| formula | space group | system | theory | surface energy [J m-2] |
|---|---|---|---|---|
| Sm4Re3Ga5(0 0 1) surface | P2_1/m | - | ML-DFT-r2SCAN | 1.32 |
| Ta5Mn4Rh(1 1 2) surface | P4/mmm | - | ML-DFT-r2SCAN | 2.94 |
| MgAl3(2 1 1) surface | I4/mmm | - | ML-DFT-r2SCAN | 0.90 |
| Mg5TeSe3S(1 0 2) surface | P2_1 | - | ML-DFT-r2SCAN | 0.46 |
| W19S36(2-1-13) surface | R3 | - | ML-r2SCAN+rVV10 | 1.16 |
| Lu3RhO6(21-34) surface | R-3 | - | ML-r2SCAN+rVV10 | 1.77 |
| AlGaSe2(3 2 1) surface | I4/mcm | - | ML-r2SCAN+rVV10 | 0.28 |
| Mg4TiIn5(2 0 1) surface | P4/mmm | - | ML-DFT-r2SCAN | 0.69 |
| PdHg2(1 0 3) surface | P4/mmm | - | ML-DFT-r2SCAN | 0.61 |
| Ti6AlAs | P-6m2 | (20-21) surface | ML-DFT-r2SCAN | 1.90 |
| Ba2PtGa7(1 1 2) surface | P4mm | - | ML-DFT-r2SCAN | 0.79 |
| BeAl2SiSb4(1 0 0) surface | I-42m | - | ML-r2SCAN+rVV10 | 0.91 |
| La5Zn2Bi(1 1 2) surface | I4/mcm | - | ML-DFT-r2SCAN | 0.81 |
| Pt2ZrSi(2 0 1) surface | Pnma | - | ML-DFT-r2SCAN | 1.79 |
| TlTa16Zn7O48(0 1 0) surface | Fmmm | - | ML-DFT-PBEsol | 0.95 |
| Ag2CuAsO4(1 -1 0) surface | P1 | - | ML-DFT-r2SCAN | 0.46 |